Machine-learning estimates, not calculations

Re(0001) bonded to MoSi2(101) / ML-predicted r2SCAN+rVV10 (remark: this method has passed no lab check, and failed one on pairs that react) / interfacial work of separation 4.57 J/m²
Os(0001) on a TlBiTe2(0001) substrate / ML-predicted r2SCAN+rVV10 (remark: this method failed a lab check: work of separation) / interfacial work of separation 0.97 J/m²